Machine-learning estimates, not calculations

- NbB₂(101̄1)/TaC(100) junction: estimated r²SCAN+rVV10 work of separation 2.27 J/m²
- Zn₂SnO₄(001) [spinel (100)]/cubic CuI(100) junction: estimated r²SCAN+rVV10 work of separation 0.94 J/m²
- In(101) bonded to Mg-terminated MgB₂(0001): estimated r²SCAN+rVV10 (remark: this method has passed no lab check, and failed one on pairs that react) work of separation 1.45 J/m²
- SrHg(110)/Re(0001) junction: estimated r²SCAN+rVV10 work of separation 2.37 J/m²
- Ca(110)/YGa₂(112̄0) junction: estimated r²SCAN+rVV10 work of separation 1.86 J/m²
- PtGe(101)/Y₃Ge₄(001) junction: estimated r²SCAN+rVV10 work of separation 2.31 J/m²
- BaS(100)/K₂PdCl₄(001) junction: estimated r²SCAN+rVV10 work of separation 0.28 J/m²
- PdGa(100)/ScNi₂(100) junction: estimated r²SCAN+rVV10 work of separation 3.3 J/m²